{"formula": "LuGa3B4O12", "sg": "R32, no. 155", "case": "300 K", "xc": "ML-r2SCAN", "lattice contribution to thermal conductivity in the isotopically pure limit [W/m-K]": 5}
{"formula": "SbP (antimony phosphide)", "sg": "P-3m1, no. 164", "case": "Sb vacancy diffusion, path: the easiest", "xc": "ML-r²SCAN+rVV10 on a learned potential's paths", "migration energy [eV]": 0.7}
{"formula": "Fr2Pu2O7", "sg": "C2/m", "xc": "ML-r2SCAN", "effective mass (holes) [mₑ]": 4}
{"formula": "hexagonal TaSi2(10-10) deposited on tetragonal InGaSb2(100) [zincblende (110)]", "xc": "ML-r²SCAN+rVV10 with HSE06 band edges", "remark": "this method failed a lab check", "electron barrier height [eV]": 0.0}
{"formula": "β-AlIn0.25Ga0.75O3/β-AlIn0.5Ga0.5O3 on β-Ga2O3(010)", "xc": "an ML model of a dielectric-dependent hybrid+SOC", "remark": "this method failed a lab check", "valence band offset (β-AlIn0.25Ga0.75O3 relative to β-AlIn0.5Ga0.5O3) [eV]": 0.0}
{"formula": "glassy Ge0.51Sb0.06Se0.25S0.18", "xc": "ML-r²SCAN+rVV10", "remark": "a learned potential made the glass", "mass density ρm [g cm⁻³]": 4.6}
{"formula": "Co4Cu2Pd3Pt4", "sg": "P4/mmm", "xc": "ML-PBEsol", "formation energy [eV per atom]": -0.1}
{"formula": "MoLaS3", "sg": "R-3, no. 148", "case": "Cl replacing S (ClS)", "xc": "ML-HSE06", "remark": "further charges may be stable", "trap level Et − Ev (+/0) [eV]": 1.6}
{"formula": "Ti3CrBi2BaKO12", "sg": "R3, no. 146", "xc": "ML-r2SCAN", "shear modulus of elasticity [GPa]": 71}
{"formula": "Al alloyed with B (T = 900 K)", "xc": "ML-r2SCAN", "grain boundary segregation free energy [eV]": -0.8}
{"formula": "AgCe3GeS7", "sg": "P6_3, no. 173", "xc": "ML-r²SCAN and HSE06", "total (electronic + ionic) dielectric constant": 16}
{"formula": "NiCo2ZnAl", "sg": "Imm2, no. 44", "case": "(100) surface plane", "xc": "ML-r2SCAN", "work function φ [eV]": 4.7}
{"formula": "PtY2As2", "sg": "P6_3/mmc, no. 194", "xc": "ML-r2SCAN", "bulk modulus B0 [GPa]": 102}
{"formula": "glassy aluminum magnesium oxynitride (Mg/(Al+Mg) = 0.47, N/(N+O) = 0.55)", "xc": "ML-r²SCAN+rVV10", "remark": "a learned potential made the glass", "modulus of elasticity in tension [GPa]": 162}
{"formula": "Sc3Ho2BS8", "sg": "C2/m, no. 12", "case": "300 K", "xc": "ML-r²SCAN+rVV10", "lattice contribution to thermal conductivity in the isotopically pure limit [W/m-K]": 4}
{"formula": "Ni2HfCa4N5", "sg": "C2/m, no. 12", "xc": "ML-r2SCAN", "predicted Eg [eV]": 0.0}
{"formula": "glassy silicon tantalum oxynitride (Ta/(Si+Ta) = 0.34, N/(N+O) = 0.11)", "xc": "ML-HSE06", "remark": "a learned potential made the glass", "predicted band gap Eg including band-tail states [eV]": 4.0}
{"formula": "ScLa2P3", "sg": "P-3m1, no. 164", "xc": "ML-r2SCAN", "predicted Eg [eV]": 0.0}
{"formula": "Sr4Rh2HfO9", "sg": "P321", "case": "(21-31) surface", "xc": "ML-r²SCAN+rVV10", "surface energy σ [J/m²]": 1.6}
{"formula": "CoTi6Sb2", "sg": "P-62m, no. 189", "case": "(10-10) surface plane", "xc": "ML-r²SCAN+rVV10", "work function φ [eV]": 4.2}
{"formula": "PbMnO4Al", "sg": "Pnma, no. 62", "xc": "ML-r²SCAN+U", "effective mass (holes) [mₑ]": 1.8}
{"formula": "Ta4Hf2N3", "sg": "P4_2/mnm, no. 136", "case": "(201) surface plane", "xc": "ML-r2SCAN", "surface energy σ [J/m²]": 2.5}
{"formula": "Ge/Mn on Si(001)", "xc": "ML-HSE06+SOC", "remark": "this method failed a lab check", "valence band offset (Ge relative to Mn) [eV]": 1.1}
{"formula": "GaNaCl3", "sg": "P2_1/c, no. 14", "xc": "ML-r²SCAN+rVV10", "formation energy [eV per atom]": -1.6}